Output of a DFT surrogate for materials that may not exist (not first-principles results):

We ran ML-r²SCAN+rVV10 on ordered LaBMo0.25W0.75O6 in P2_1 and found that its Young modulus is 107 GPa.
When Mg3Zr2O7 in I-4 is calculated with ML-r²SCAN, the Young modulus is 190 GPa.
We ran ML-r²SCAN on Sc3Mn2Cr4Sn2GeN3 in P4/mmm and found that its Young modulus is 179 GPa.
When HfInAg3Te4S in C2/m is calculated with ML-r²SCAN, the Young modulus is 38 GPa.
We ran ML-r²SCAN on KNaAlMoO6 in P4/nmm and found that its Young modulus is 103 GPa.
When LuGa4Bi3Pd5 in P-6m2 is calculated with ML-r²SCAN, the Young modulus is 65 GPa.
We ran ML-r²SCAN+rVV10 on Ba3AlGa2O3F9 in C2/c and found that its Young modulus is 102 GPa.
We ran ML-r²SCAN on Al2Fe20SnB9I10 in P6_3mc and found that its Young modulus is 50 GPa.